Crystal	Functional	Remark	Work per unit area to separate the interface into two free surfaces [J m⁻²]
tetragonal W5Si3(110) on a hexagonal Ho(10-10) substrate	ML-r2SCAN+rVV10	this method failed a lab check	3.5
C2/c Ta2O5(100) on P63/mmc SrIn2P2(0001)	ML-r2SCAN+rVV10	this method failed a lab check	0.9